# Neural-network predictions for materials that may not exist (not calculations)

Within ML-DFT-r2SCAN, hexagonal Pd₃AgSn₄ (P6₃/mmc) is found to have a K_0 of 104 GPa. the Ir(001)–orthorhombic perovskite-structured YAlO₃(010) interface was studied in ML-r2SCAN+rVV10 with HSE06 band edges, where its barrier height Φ_Bn equals 4.30 eV. amorphous S-As-Ge (28 at.% As and 26 at.% Ge, balance S) was studied in an ML model of a learned potential, where its specific mass equals 3.37 g/cm^3. 1L MoTe₂ in contact with PtTe₂ was studied in ML-r2SCAN+rVV10, where its unrelaxed work of adhesion equals 0.28 J m⁻². rhombohedral AgSr₆O₆F (R3̄) was studied in ML-DFT-r2SCAN, where its modulus of rigidity (G) equals 42.2 GPa. Within ML-DFT-r2SCAN, the (325̄1) face of rhombohedral Pd₁₂TiOs₆ (R3̄) is found to have a vacuum work function of 5.00 eV. The (114) face of tetragonal Ba₂CdO₂F₂ (I4/mmm) (from the bulk band edges) was studied in ML-DFT-HSE06, where its ionization energy equals 3.61 eV. SrYZn10 (Pmmm) was studied in ML-DFT (LDA), where its K_0 equals 85 GPa. Within ML-r2SCAN+D3, amorphous Se-As-Si (36 at.% As and 7 at.% Si, balance Se) (remark: a learned potential made the glass) is found to have an estimated bandgap without tail states of 1.81 eV. Within ML-r2SCAN+rVV10, cubic MnSr₃Te₄ (Pm3̄m) is found to have an estimated VBM–CBM gap of 1.54 eV. Within ML-r2SCAN+rVV10 with HSE06 band edges, C incorporated on the Te sublattice (C_Te) in tetragonal AgMg₂AlTe₄ (I4̄2m) (remark: further charges may be stable) is found to have a (0/1-) level relative to the valence band maximum of 0.60 eV. Within ML-DFT-r2SCAN, spinel Co₂MnS₄ is found to have an electronic dielectric permittivity ε_el (r2SCAN meta-GGA) of 11.9. trigonal GeO₂(101̄0) deposited on Ca₃PN(110) was studied in ML-r2SCAN+rVV10 (remark: this method failed a lab check), where its ideal work of separation (W_sep) equals 2.51 J m⁻². The (112̄0) face of rhombohedral LaBi₂₆LiSe₁₈S₃ (R3) was studied in an ML model of the study of adsorption in HSE06+D4 (starting from r2SCAN's structures), where its HSE06-D4 adsorption energy of CO equals -0.34 eV. monoclinic ZnMnP₂O₆ (C2/c) was studied in ML-DFT-HSE06, where its ion-clamped dielectric constant equals 2.81. Within ML-r2SCAN+rVV10, amorphous Zr11Si14Sb3Fe72 (remark: a learned potential made the glass) is found to have a Young's modulus of 136 GPa.